# Machine-learning estimates for real and hypothetical materials (not simulated directly)

ML-DFT-r2SCAN gives Ru<sub>2</sub>Ti<sub>3</sub>Mg [C2/m, No. 12] a formation energy with SOC of -0.41 eV per atom.

ML-DFT-r2SCAN gives In<sub>4</sub>MnHf [F-43m, No. 216] an energy gain of the FM state over the most stable alternative spin configuration of -13 meV per magnetic atom.